Values estimated by a neural network for real and hypothetical materials (not first-principles results):

When 49.7ZrO2-16.1In2O3-26.1GeO2-8.1Ga2O3 glass (mol%) is calculated with ML-r²SCAN+rVV10 (remark: a learned potential made the glass), the formation energy is -2.6 eV/atom.
When Mo80Ti16N4 glass is calculated with ML-r2SCAN meta-GGA (remark: a learned potential made the glass), the formation energy is 0.2 eV/atom.
We ran ML-r²SCAN+rVV10 on 55In2O3-29.5ZnO-15.5TiO2 glass (mol%) (remark: a learned potential made the glass) and found that its formation energy is -1.9 eV/atom.
We ran ML-r²SCAN+rVV10 on 56ZrO2-44GeO2 glass (mol%) (remark: a learned potential made the glass) and found that its formation energy is -2.8 eV/atom.
We ran ML-r²SCAN+rVV10 on As26In38Te36 glass (remark: a learned potential made the glass) and found that its formation energy is -0.2 eV/atom.
When amorphous Al56Zr22N22 at 2.342 g/cm³ is calculated with ML-r²SCAN+rVV10 (remark: a learned potential made the glass), the formation energy is -0.6 eV/atom.
We ran ML-r²SCAN+rVV10 on amorphous Ge49Se34P17 (remark: a learned potential made the glass) and found that its formation energy is 0.0 eV/atom.
We ran ML-r2SCAN meta-GGA on Co75Zr18Hf7 glass (remark: a learned potential made the glass) and found that its formation energy is -0.1 eV/atom.
We ran ML-r²SCAN+rVV10 on Ag26Ge8Te66 glass (remark: a learned potential made the glass) and found that its formation energy is 0.0 eV/atom.
We ran ML-r²SCAN+rVV10 on Sb34Ga46Te20 glass (remark: a learned potential made the glass) and found that its formation energy is 0.0 eV/atom.
We ran ML-r²SCAN+rVV10 on amorphous Si19Ge7Se52Te22 (remark: a learned potential made the glass) and found that its formation energy is -0.2 eV/atom.
We ran ML-r²SCAN+rVV10 on amorphous Te56Ta44 oxide (remark: a learned potential made the glass) and found that its formation energy is -2.0 eV/atom.